Machine-learning estimates, not calculations

Formula  Functional  Remark  Work of separation [J/m²]
Pm-3m KTaO3(110)/Ibam SiSe2(010)  ML-estimated r2SCAN+rVV10  -  0.28
C2/m TaTe2(20-1)/P6_3/mmc Mg(10-11)  ML-estimated r2SCAN+rVV10  -  0.92
Pm-3m HoHg(100)/C2/c BiVO4(010)  ML-estimated r2SCAN+rVV10  this method failed a lab check: work of separation  3.57
Pnma SrHfO3(010)/I-42d AgAlS2(101)  ML-estimated r2SCAN+rVV10  -  1.48
Pm-3m VTc(100)/R-3m Bi2Te3(0001)  ML-estimated r2SCAN+rVV10  this method failed a lab check: work of separation  2.29
Fd-3m Ti2C(110)/R-3m KNdS2(10-14)  ML-estimated r2SCAN+rVV10  this method failed a lab check: work of separation  1.56
P6_3/mmc Cr2AlC(10-10)/Pm-3m LaPd3(110)  ML-estimated r2SCAN+rVV10  -  2.73
R-3m LiPb(10-11)/Pmmn Ag3Sn(001)  ML-estimated r2SCAN+rVV10  -  1.21
Fm-3m YSb(100)/P-3m1 SrMg2As2(0001)  ML-estimated r2SCAN+rVV10  this method failed a lab check: work of separation  0.72
Fm-3m Rh(111) on Im-3m Li(110)  ML-estimated r2SCAN+rVV10  -  2.69
Pm-3m VTc(110)/P6_3/mmc LiO(11-20)  ML-estimated r2SCAN+rVV10  this method failed a lab check: work of separation  5.59
Pnnm Pd2B(101)/Fm-3m InTe(111)  ML-estimated r2SCAN+rVV10  -  1.65
P-42_1m BaSe3(100)/R-3 ZnPdF6(0001)  ML-estimated r2SCAN+rVV10  -  1.61
Fm-3m TiC(100)/Pnma TiSi(110)  ML-estimated r2SCAN+rVV10  -  2.2
P4/nmm PrOBr(001) on R-3m RbDyO2(0001)  ML-estimated r2SCAN+rVV10  -  0.19
Fm-3m Ni(100) on Fm-3m Cs2ZrCl6(111)  ML-estimated r2SCAN+rVV10  this method failed a lab check: work of separation  0.48
Fm-3m Au(100)/Fm-3m LaBi(100)  ML-estimated r2SCAN+rVV10  -  1.79
P2_13 RuSi(110)/I-42d CuGaSe2(110)  ML-estimated r2SCAN+rVV10  -  1.34
P6_3/mmc AuSn(0001)/P-6m2 ZrTe(11-20)  ML-estimated r2SCAN+rVV10  -  1.87
Fm-3m La(111)/P4_12_12 Ti5Si4(100)  ML-estimated r2SCAN+rVV10  -  2.86
P6_3/mmc Re(10-10)/F-43m CdTe(110)  ML-estimated r2SCAN+rVV10  this method failed a lab check: work of separation  1.84
molybdenum disilicide-type WSi2(001)–Zr(0001) interface  ML-estimated r2SCAN+rVV10  this method has passed no lab check, and failed one on pairs that react  4.28
Cmcm Pd3S(001)/C2/m Nb6C5(110)  ML-estimated r2SCAN+rVV10  -  3.31
I4/mcm Nb5Si3(100)/Fd-3m TiW(100) [bcc (100)]  ML-estimated r2SCAN+rVV10  -  4.09
P-6m2 MoC(10-10)/Ibam SiS2(010)  ML-estimated r2SCAN+rVV10  this method failed a lab check: work of separation  0.38
Pnma Ir2Si(001)/P2_1/c SrNb2O6(010)  ML-estimated r2SCAN+rVV10  this method failed a lab check: work of separation  1.51
Fm-3m TbTe(100)/P-4m2 InGaAs2(100) [zincblende (110)]  ML-estimated r2SCAN+rVV10  this method failed a lab check: work of separation  0.92
Fm-3m Al(100) on Cmcm ScGe2(021)  ML-estimated r2SCAN+rVV10  -  1.89
Pm-3m FeRh(111) on P63/mmc Tc(0001)  ML-estimated r2SCAN+rVV10  -  4.39
P4_32_12 Cu2S(101)/F-43m BeTe(110)  ML-estimated r2SCAN+rVV10  -  0.48
Fddd TiGe2(010) on I4/mmm MoSi2(110)  ML-estimated r2SCAN+rVV10  -  2.52
F-43m ZnSe(110)/Fd-3m CoCr2O4(110)  ML-estimated r2SCAN+rVV10  -  1.12